Estimated by a model fitted to DFT

ML-predicted r²SCAN+rVV10 run on Fe(110)/Mo2N(100) (anti-anatase structure) (remark: this method has passed no lab check, and failed one on pairs that react) finished: work of separation = 4.05 J m-2
ML-predicted r²SCAN+rVV10 run on ZrTe5(010) with a NbAs(103) overlayer finished: work of separation = 0.51 J m-2
ML-predicted r²SCAN+rVV10 run on Sm2O2Se(01-11) with a SnTe(110) overlayer finished: work of separation = 0.31 J m-2
ML-predicted r²SCAN+rVV10 run on Pt3Sn(111)/TiO2(110) (rutile structure) (remark: this method failed a lab check: a work of adhesion's change between two substrates) finished: work of separation = 0.88 J m-2
ML-predicted r²SCAN+rVV10 run on MgB2(10-11) with an AuSn(10-10) overlayer finished: work of separation = 1.45 J m-2
ML-predicted r²SCAN+rVV10 run on MnO2(110) with a Na(100) overlayer (remark: this method failed a lab check: work of separation) finished: work of separation = 1.87 J m-2
ML-predicted r²SCAN+rVV10 run on TaN(10-11) [P-62m] with a LaCuO3(01-12) overlayer finished: work of separation = 4.69 J m-2
ML-predicted r²SCAN+rVV10 run on CsBr(100) with a hexagonal C(0001) overlayer (remark: this method failed a lab check: work of separation) finished: work of separation = 0.13 J m-2
ML-predicted r²SCAN+rVV10 run on SrCN2(11-20) with a Sr3P2O8(01-15) overlayer finished: work of separation = 0.82 J m-2
ML-predicted r²SCAN+rVV10 run on Im-3m Nb(110) on I4/mcm TiSb2(101) finished: work of separation = 3.3 J m-2
ML-predicted r²SCAN+rVV10 run on R-3m Sb2Te2Se(0001) on P42/nmc ZrO2(001) finished: work of separation = 0.33 J m-2
ML-predicted r²SCAN+rVV10 run on CuAlSe2(110) with a HgCdO2(11-1) overlayer finished: work of separation = 1.21 J m-2
ML-predicted r²SCAN+rVV10 run on ZrNi3(0001) with a ScRh3(111) overlayer finished: work of separation = 4.79 J m-2
ML-predicted r²SCAN+rVV10 run on TaB2(10-11) with a Ni3Se2(01-12) overlayer finished: work of separation = 1.47 J m-2
ML-predicted r²SCAN+rVV10 run on TaRu(101) with a Ta2Ni(211) overlayer finished: work of separation = 4.99 J m-2
ML-predicted r²SCAN+rVV10 run on LaRhO3(110) with an Os(0001) overlayer (remark: this method failed a lab check: work of separation) finished: work of separation = 2.67 J m-2
ML-predicted r²SCAN+rVV10 run on FeNi(001) with a Pd3Te2(010) overlayer finished: work of separation = 2.82 J m-2
ML-predicted r²SCAN+rVV10 run on ScPt3(110) with a TiSe(10-10) overlayer finished: work of separation = 2.74 J m-2
ML-predicted r²SCAN+rVV10 run on Sb2S3(100) with a K(100) overlayer (remark: this method failed a lab check: work of separation) finished: work of separation = 0.76 J m-2
ML-predicted r²SCAN+rVV10 run on Ca4As2O(001) with a DyH2(111) overlayer (remark: this method failed a lab check: work of separation) finished: work of separation = 0.78 J m-2
ML-predicted r²SCAN+rVV10 run on Fm-3m HfO2(111) on Ia-3 Dy2O3(110) finished: work of separation = 1.61 J m-2
ML-predicted r²SCAN+rVV10 run on CaAgAs(0001) with an Ir(111) overlayer (remark: this method failed a lab check: work of separation) finished: work of separation = 1.84 J m-2
ML-predicted r²SCAN+rVV10 run on Co2Al9(001) with a WB(112) overlayer finished: work of separation = 3.62 J m-2
ML-predicted r²SCAN+rVV10 run on Fm-3m Au(110) on Pnma YScO3(100) (remark: this method failed a lab check: work of separation) finished: work of separation = 1 J m-2
ML-predicted r²SCAN+rVV10 run on P-3m1 Ti2O(10-10) on P4/mmm SrNb4O6(001) finished: work of separation = 2.64 J m-2
ML-predicted r²SCAN+rVV10 run on Bi2MgO6(100) with a V3Ge(100) overlayer (remark: this method failed a lab check: work of separation) finished: work of separation = 5.89 J m-2
ML-predicted r²SCAN+rVV10 run on AgCuS(001) with a ZnSe(111)B overlayer finished: work of separation = 1.55 J m-2
ML-predicted r²SCAN+rVV10 run on CuAl2(110) with a Sb2Te(0001) overlayer finished: work of separation = 0.75 J m-2
ML-predicted r²SCAN+rVV10 run on Pnma BiF3(010) on Fm-3m SrSe(100) finished: work of separation = 0.56 J m-2
ML-predicted r²SCAN+rVV10 run on Pnnm CuSe2(101) on P4/nmm BiOCl(001) (remark: this method failed a lab check: work of separation) finished: work of separation = 0.21 J m-2
ML-predicted r²SCAN+rVV10 run on Ca3BN3(110) with a BaCu2S2(100) overlayer finished: work of separation = 1.49 J m-2
ML-predicted r²SCAN+rVV10 run on In(001) with a Mg(0001) overlayer finished: work of separation = 1.13 J m-2